Properties predicted by machine learning for known or invented materials (not first-principles results).

Q: What does ML-HSE06 + spin-orbit coupling give for Al0.0625Ga0.9375As0.3125P0.6875/In0.125Ga0.875As on GaSb(001) (remark: this method failed a lab check)?
A: The CBM of In<sub>0.125</sub>Ga<sub>0.875</sub>As relative to Al<sub>0.0625</sub>Ga<sub>0.9375</sub>As<sub>0.3125</sub>P<sub>0.6875</sub> is -0.24 eV.

Q: What does ML-HSE06 + spin-orbit coupling give for the GaAs<sub>0.5625</sub>Sb<sub>0.4375</sub>–GaAs<sub>0.1875</sub>P<sub>0.8125</sub> heterointerface, (110) orientation, at the in-plane lattice constant of GaAs (remark: this method failed a lab check)?
A: The CBM of GaAs<sub>0.1875</sub>P<sub>0.8125</sub> relative to GaAs<sub>0.5625</sub>Sb<sub>0.4375</sub> is 0.13 eV.

Q: What does ML-HSE06 + spin-orbit coupling give for the InAs<sub>0.5625</sub>P<sub>0.4375</sub>–MgS<sub>0.5</sub>Se<sub>0.5</sub> heterointerface, (001) orientation, at the in-plane lattice constant of In<sub>0.125</sub>Al<sub>0.875</sub>Sb (remark: this method failed a lab check)?
A: The CBM of MgS<sub>0.5</sub>Se<sub>0.5</sub> relative to InAs<sub>0.5625</sub>P<sub>0.4375</sub> is 1.22 eV.

Q: What does ML-HSE06 + spin-orbit coupling give for Cd0.375Mg0.625Se/MgS on Cd0.375Mg0.625Se(110) (remark: this method failed a lab check)?
A: The CBM of MgS relative to Cd<sub>0.375</sub>Mg<sub>0.625</sub>Se is 0.49 eV.

Task: estimate the ML-HSE06 + spin-orbit coupling result for the In<sub>0.25</sub>Al<sub>0.25</sub>Ga<sub>0.5</sub>As–Si<sub>0.9375</sub>Sn<sub>0.0625</sub> heterointerface, (001) orientation, at the in-plane lattice constant of AlSb (remark: this method failed a lab check).
Answer: CBM of Si<sub>0.9375</sub>Sn<sub>0.0625</sub> relative to In<sub>0.25</sub>Al<sub>0.25</sub>Ga<sub>0.5</sub>As -0.34 eV

Task: estimate the ML-HSE06 + spin-orbit coupling result for In0.3125Al0.6875P/In0.25Al0.25Ga0.5As0.3125P0.6875 on InP(001) (remark: this method failed a lab check).
Answer: CBM of In<sub>0.25</sub>Al<sub>0.25</sub>Ga<sub>0.5</sub>As<sub>0.3125</sub>P<sub>0.6875</sub> relative to In<sub>0.3125</sub>Al<sub>0.6875</sub>P 0.15 eV

Q: What does ML-HSE06 + spin-orbit coupling give for the Cd<sub>0.125</sub>Mg<sub>0.875</sub>Te–Cd<sub>0.3125</sub>Mg<sub>0.6875</sub>Te heterointerface, (001) orientation, at the in-plane lattice constant of GaSb (remark: this method failed a lab check)?
A: The CBM of Cd<sub>0.3125</sub>Mg<sub>0.6875</sub>Te relative to Cd<sub>0.125</sub>Mg<sub>0.875</sub>Te is -0.18 eV.

Q: What does ML-HSE06 + spin-orbit coupling give for the In<sub>0.25</sub>Al<sub>0.125</sub>Ga<sub>0.625</sub>As<sub>0.8125</sub>P<sub>0.1875</sub>–Si<sub>0.125</sub>Ge<sub>0.875</sub> heterointerface, (110) orientation, at the in-plane lattice constant of Al<sub>0.4375</sub>Ga<sub>0.5625</sub>As (remark: this method failed a lab check)?
A: The CBM of Si<sub>0.125</sub>Ge<sub>0.875</sub> relative to In<sub>0.25</sub>Al<sub>0.125</sub>Ga<sub>0.625</sub>As<sub>0.8125</sub>P<sub>0.1875</sub> is -0.07 eV.

Q: What does ML-HSE06 + spin-orbit coupling give for the In<sub>0.25</sub>Al<sub>0.1875</sub>Ga<sub>0.5625</sub>As–In<sub>0.3125</sub>Al<sub>0.6875</sub>As heterointerface, (001) orientation, at the in-plane lattice constant of InP (remark: this method failed a lab check)?
A: The CBM of In<sub>0.3125</sub>Al<sub>0.6875</sub>As relative to In<sub>0.25</sub>Al<sub>0.1875</sub>Ga<sub>0.5625</sub>As is 0.51 eV.

Q: What does ML-HSE06 + spin-orbit coupling give for the In<sub>0.4375</sub>Ga<sub>0.5625</sub>P<sub>0.1875</sub>Sb<sub>0.8125</sub>–AlSb heterointerface, (110) orientation, at the in-plane lattice constant of InP (remark: this method failed a lab check)?
A: The CBM of AlSb relative to In<sub>0.4375</sub>Ga<sub>0.5625</sub>P<sub>0.1875</sub>Sb<sub>0.8125</sub> is 0.18 eV.

Q: What does ML-HSE06 + spin-orbit coupling give for the InAs–Al<sub>0.9375</sub>Ga<sub>0.0625</sub>As<sub>0.0625</sub>Sb<sub>0.9375</sub> heterointerface, (001) orientation, at the in-plane lattice constant of GaAs<sub>0.0625</sub>Sb<sub>0.9375</sub> (remark: this method failed a lab check)?
A: The CBM of Al<sub>0.9375</sub>Ga<sub>0.0625</sub>As<sub>0.0625</sub>Sb<sub>0.9375</sub> relative to InAs is 1.37 eV.

Task: estimate the ML-HSE06 + spin-orbit coupling result for Al0.625Ga0.375P0.375Sb0.625/In0.5Al0.5As0.9375Sb0.0625 on InAs(001) (remark: this method failed a lab check).
Answer: CBM of In<sub>0.5</sub>Al<sub>0.5</sub>As<sub>0.9375</sub>Sb<sub>0.0625</sub> relative to Al<sub>0.625</sub>Ga<sub>0.375</sub>P<sub>0.375</sub>Sb<sub>0.625</sub> -0.38 eV